Estimates for ideal, clean interfaces

According to estimated r2SCAN+rVV10, Na(110) on Li2O(110) (antifluorite structure) (remark: this method failed a lab check: a work of adhesion's change between two substrates) has an ideal work of separation of 0.4 J m-2.
According to estimated r2SCAN+rVV10, the monoclinic Ca₃V₂O₈ (112̄)/orthorhombic CdP₂ (100) interface has an ideal work of separation of 0.65 J m-2.
At the estimated r2SCAN+rVV10 level, the tetragonal Ti₂N (210)/cubic ErAs (100) interface shows an ideal work of separation of 2.24 J m-2.
At the estimated r2SCAN+rVV10 level, the hexagonal Mg (101̄1)/hexagonal ZrB₂ (101̄1) interface shows an ideal work of separation of 2.18 J m-2.
At the estimated r2SCAN+rVV10 level, the hexagonal Ti₂GaN (0001)/trigonal Ti₂O (101̄0) interface shows an ideal work of separation of 4.49 J m-2.
According to estimated r2SCAN+rVV10, the cubic Cu (111)/orthorhombic BiGaO₃ (001) interface (remark: this method failed a lab check: work of separation) has an ideal work of separation of 0.95 J m-2.
According to estimated r2SCAN+rVV10, the cubic Au (100)/cubic LaMg (100) interface has an ideal work of separation of 3.13 J m-2.
At the estimated r2SCAN+rVV10 level, the cubic V (110)/tetragonal Mo₃B₂ (201) interface shows an ideal work of separation of 5.89 J m-2.